Estimates, from a fitted model

Columns: ML-estimated hardness [HV]; ML-estimated bulk modulus [gigapascals]; ML-estimated Hill shear modulus [GPa]; ML-estimated thermal conductivity [W m⁻¹ K⁻¹]
Ca4Rh3Si5 | 677 85 49.6 16.0
SrHoCuS3 | 290 63 33.7 1.57
Zr3.3Ge0.7 | 665 108 57 9.7
Fm-3m Y0.97Ti0.03H1.9 | 400 81 54 30.6
PdAsCo | 250 155 46.6 12.3
Hg3S2 | 72 28.2 13.1 0.62
PrSn2.4Pb0.6 | 130 54 21.2 18.8
Al2ZnGe2 | 460 69 34.6 11.8
Pr0.15Nd2.85Ga5O12 | 1200 164 74 5.1
CaSmCuS3 | 290 64 32.7 1.47
Er3SnC | 566 93 70 16.3
BaLiNdS3 | 270 50.1 29.4 1.47
Dy0.8Tb0.2 | 57 39.9 23.3 8.0
TaNbPdMgW | 596 174 69 25.5
Cmcm RhB | 1400 262 109 38.7
YbSn2 | 160 53 29.6 19.4
Ir0.989Pt0.009Os0.01Sb0.993S0.993 | 1300 160 89 9.7
Ti0.21Mo0.79C | 2500 332 206 35.4
TbNi9Si4 | 900 177 78 12.6
HfMnPrTiNbC5 | 1900 198 133 9.1
Cu0.05As1.9S0.145Te2.755 | 120 31.5 17.6 0.86
Nd2B3 | 1000 110 67 19.8
BaCuNdS3 | 280 56 30.6 1.15
Mo5B3 | 2200 305 171 40.5